Estimates for ideal, clean interfaces

Formula	Method	Remark	Work of separation [J/m2]
MAX-phase Ti2AlN(0001)/triclinic Ca2V2O7(001) stack	ML-r2SCAN+rVV10	this method failed a lab check: work of separation	2.83
Mg(0001)/ZnTiO3(10−14) interface	ML-r2SCAN+rVV10	this method failed a lab check: a work of adhesion's change between two substrates	1.2
cubic RbAu(100)/tetragonal ZrO2(001) stack	ML-r2SCAN+rVV10	-	0.43
tetragonal Ti5Si4(100)/α-Pt2Si(101) stack	ML-r2SCAN+rVV10	-	3.73
cubic NbN(100)/cubic PbS(111) stack	ML-r2SCAN+rVV10	this method failed a lab check: work of separation	0.6
tetragonal Nb4O5(101)/tetragonal VNi3(112) stack	ML-r2SCAN+rVV10	-	2.66
cubic LaZn(110)/orthorhombic AlGaN2(010) [wurtzite (10-10)] stack	ML-r2SCAN+rVV10	this method failed a lab check: work of separation	2.78
cubic LaS(100)/monoclinic CuAl(001) stack	ML-r2SCAN+rVV10	-	1.78
hexagonal ZrB2(0001)/cubic ZrRh3(111) stack	ML-r2SCAN+rVV10	-	5.61
hexagonal Zn(10-10)/cubic Laves phase NdPt2(111) stack	ML-r2SCAN+rVV10	-	2.86
tetragonal W2B(001)/orthorhombic Ni2Ge(001) stack	ML-r2SCAN+rVV10	-	5.27
hexagonal InN(0001)B/rhombohedral BaNiF6(11-20) stack	ML-r2SCAN+rVV10	-	1.68
cubic LaNi2(111)/orthorhombic ZrGe2(021) stack	ML-r2SCAN+rVV10	-	2.54
Pnma ZrGe(110) on F-43m ZnSe(110)	ML-r2SCAN+rVV10	this method failed a lab check: work of separation	1.1
Ba(110)/Li-terminated LiAlO2(101) interface	ML-r2SCAN+rVV10	this method failed a lab check: a work of adhesion's change between two substrates	0.57
pyrite-type PdAs2(110)/body-centered tetragonal In(101) stack	ML-r2SCAN+rVV10	-	1.28
cubic RuAl(110)/β-Mg2V2O7(001) stack	ML-r2SCAN+rVV10	this method failed a lab check: work of separation	1.33
Cmcm CaTi2O4(010) on P63/mmc TiSe(10-10)	ML-r2SCAN+rVV10	-	1.33
cubic MgPd(110)/orthorhombic PtSi(100) stack	ML-r2SCAN+rVV10	-	2.72
rhombohedral NiBr2(0001)/rock-salt NdN(100) stack	ML-r2SCAN+rVV10	-	0.56
tetragonal HgCdTe2(100) [zincblende (110)]/B1 NaI(100) stack	ML-r2SCAN+rVV10	-	0.23
β-Ta2N(0001)/cementite-type Cr3C(010) stack	ML-r2SCAN+rVV10	-	6.47
tetragonal Ba3SiO5(112)/tetragonal Zr3GeO8(001) stack	ML-r2SCAN+rVV10	-	0.53
Fm-3m BaO(100) on I41/amd BaCu2O2(001)	ML-r2SCAN+rVV10	-	1.62
hexagonal Hf2S(10-12)/orthorhombic Ni3B(001) stack	ML-r2SCAN+rVV10	-	4.46
tetragonal TiAlN2(001) [rock salt (100)]/α-GaGeTe(0001) stack	ML-r2SCAN+rVV10	this method failed a lab check: work of separation	0.77
P63/mmc InSe(0001) on P63/mmc Al5C3N(0001)	ML-r2SCAN+rVV10	-	0.3
NaTl-type LiGa(110)/chalcopyrite CuInTe2(001) stack	ML-r2SCAN+rVV10	this method failed a lab check: work of separation	1.24
Sc(0001) on LiCl(110) (rock salt structure)	ML-r2SCAN+rVV10	this method failed a lab check: a work of adhesion's change between two substrates	0.89
Ba(110)/MoSi2(101) interface	ML-r2SCAN+rVV10	this method has passed no lab check, and failed one on pairs that react	2.05
Fm-3m Na2Se(111) on Fm-3m SrF2(111)	ML-r2SCAN+rVV10	-	0.27
fcc Rh(111)/tetragonal Cu2ZnGeSe4(101) stack	ML-r2SCAN+rVV10	this method failed a lab check: work of separation	2.49